Estimates, from a fitted model

For each compound: ML-estimated fundamental gap [electronvolts]; ML-estimated Debye temperature θ_D [kelvins]; ML-estimated Young modulus [GPa]; ML-estimated formation enthalpy [eV/atom]
Cu$_3$TiAgS$_4$ = 1.6, 286, 73, -0.67
AlBiTeO$_2$ = 1.0, 270, 100, -1.72
Ca$_2$GeY$_2$O$_7$ = 5.4, 490, 143, -3.33
GeSe$_{0.94}$O$_{0.06}$ = 1.2, 218, 45.1, -0.31
GdSc$_2$BiS$_6$ = 1.3, 280, 85, -1.71
Bi0.7Sb0.3SeI = 1.4, 131, 28.1, -0.34
KSmTe2 = 2.2, 182, 43.3, -1.60
La$_3$CuSnS$_7$ (space group P6$_3$, #173) = 2.3, 270, 75, -1.77
Ba2SiS3.6Se0.4 = 3.4, 228, 46.5, -1.90
CsDyZnO$_3$ = 4.4, 301, 97, -2.63
TaRuO4 = 1.1, 477, 251, -2.19
MnZnGe1.95Al0.05N4 = 2.7, 536, 203, -0.41
Te0.98Cl0.02 = 0.43, 148, 39.2, -0.02
Mn3Cr3Ge2S16 = 1.3, 323, 70, -0.66
Co(SbS3)2 = 1.2, 257, 57, -0.29
Mg$_3$TeO$_6$ = 4.6, 615, 205, -2.47